A fitted model's guesses for known or invented materials:

When Nb3ScBr6 [P63/mcm] is calculated with ML-r2SCANh, the static dielectric constant κ is 8.
We ran ML-r2SCAN+U, with HSE06's ε∞ on LiCoPO4 [Cc] and found that its static dielectric constant κ is 5.7.
We ran ML-HSEsol on GaLi3P2 [Ibam] and found that its static dielectric constant κ is 16.
We ran ML-r2SCAN meta-GGA on WSrCa2O6 [R-3] and found that its static dielectric constant κ is 22.
When Rb2Fe2H21C7N9 [P2] is calculated with ML-r2SCAN and r2SCAN+rVV10, the static dielectric constant κ is 5.0.
We ran ML-r2SCAN meta-GGA on zinc hexafluorostannate (ZnSnF6) [R-3] and found that its static dielectric constant κ is 5.9.
We ran ML-r2SCAN meta-GGA on PdLi2O3 [C2/m] and found that its static dielectric constant κ is 17.
We ran ML-r2SCAN meta-GGA on SnBe2SiP4 [I-4] and found that its static dielectric constant κ is 11.
We ran ML-HSEsol on GaMg2AgS4 [I-42m] and found that its static dielectric constant κ is 7.
We ran ML-r2SCAN meta-GGA on C16H15AgN4O3S [P-1] and found that its static dielectric constant κ is 4.4.
We ran ML-r2SCAN and HSE06 on Be3ZnSe3S [Pmn21] and found that its static dielectric constant κ is 8.
When RhF3 [R-3c] is calculated with ML-r2SCAN meta-GGA, the static dielectric constant κ is 6.2.
We ran ML-r2SCAN meta-GGA on Pt2Sn4Pu2SrO17 [Cmc21] and found that its static dielectric constant κ is 15.
We ran ML-DFT (PBEsol) on potassium metagallate (KGaO2) [P21/c] and found that its static dielectric constant κ is 9.
We ran ML-r2SCAN meta-GGA on SrNi3S4 [R-3c] and found that its static dielectric constant κ is 16.
When YInGa4CuO10 [P-1] is calculated with ML-r2SCAN and HSE06, the static dielectric constant κ is 11.
We ran ML-r2SCAN meta-GGA on CdMg2SeS2 [Cmc21] and found that its static dielectric constant κ is 7.
When Bi5AgSe8 [F-43m] is calculated with ML-r2SCAN and r2SCAN+rVV10, the static dielectric constant κ is 25.
We ran ML-r2SCAN+U and HSE06 on FeVAs4O14 [P1] and found that its static dielectric constant κ is 14.
We ran ML-r2SCANh on ScLi6CsO6 [Pnma] and found that its static dielectric constant κ is 10.
When Zn7MgO8 [P3m1] is calculated with ML-r2SCAN+rVV10, the static dielectric constant κ is 8.
When Au3CuZn3MgF12 [C2] is calculated with ML-PBEsol+U, the static dielectric constant κ is 10.
We ran ML-r2SCAN meta-GGA on La2MgTi3O10 [C2221] and found that its static dielectric constant κ is 68.
We ran ML-r2SCAN meta-GGA on Ge2ReO6 [P-31m] and found that its static dielectric constant κ is 15.